Machine-learning estimates, not calculations

Q: What does ML-predicted HSE06 give for a sodium substitutional on cadmium neighboring a nickel interstitial defect in sphalerite-type cadmium(II) telluride (remark: shallow levels aren't counted)?
A: The trap level E_t − E_v (0/+1) is 0.69 eV.

Q: What does ML-HSE06 give for Ga on Si's site next to interstitial N in diamond cubic Si in Fd-3m?
A: The complex binding energy (neutral pair from neutral constituents, positive if bound) is 1.43 eV.

Task: estimate the ML-HSE06 result for an iron substitutional on aluminum neighboring a zinc substitutional on aluminum in α-aluminium oxide (remark: shallow levels aren't counted).
Answer: trap level E_t − E_v (-3/-2) 7.93 eV

Task: estimate the ML-estimated HSE06 result for a chlorine substitutional on oxygen neighboring a gallium substitutional on titanium in rutile (titanium(IV) oxide) (remark: shallow levels aren't counted).
Answer: trap depth E_c − E_t (+2/+4) 2.94 eV

Q: What does estimated HSE06 give for an arsenic substitutional on carbon neighboring a phosphorus substitutional on silicon in 3C-carborundum in F-43m?
A: The complex binding energy (p-type limit, E_F = E_v, positive if bound) is -0.46 eV.

Task: estimate the surrogate HSE06 result for interstitial titanium diffusion in polar orthorhombic hafnium dioxide (net charge 0).
Answer: migration barrier 2.38 eV

Q: What does ML-HSE06 give for a vacancy of N next to interstitial Cr in beta-Si3N4 in P63/m (remark: shallow levels aren't counted)?
A: The acceptor ionization energy (-1/0) is 3.69 eV.

Q: What does ML-estimated HSE06 give for a beryllium substitutional on zinc neighboring a zirconium substitutional on zinc in wurtzite zinc monoxide?
A: The complex binding energy (n-type limit, E_F = E_c, positive if bound) is 0.16 eV.

Q: What does ML-predicted HSE06 give for a sodium substitutional on aluminum neighboring a tantalum substitutional on aluminum in rhombohedral lanthanum aluminum oxide (remark: shallow levels aren't counted)?
A: The trap level E_t − E_v (-2/-1) is 5.18 eV.

Task: estimate the estimated HSE06 result for a carbon substitutional on nitrogen neighboring a cobalt interstitial defect in wurtzite aluminium nitride.
Answer: complex binding energy (C_N⁰ + Co_i⁺¹ → (C_N-Co_i)⁺¹, positive if bound) 1.87 eV

Q: What does ML-predicted HSE06 give for sulfur at a substitutional site neighboring a beryllium interstitial defect in germanium-I (remark: shallow levels aren't counted)?
A: The trap depth E_c − E_t (0/+2) is 0.4 eV.

Q: What does ML-HSE06 give for an antimony substitutional on hafnium neighboring a tungsten substitutional on hafnium in ordered Hf0.5Zr0.5O2 in Pc (compositionally ordered alloy)?
A: The complex binding energy (neutral pair from neutral constituents, positive if bound) is 0.16 eV.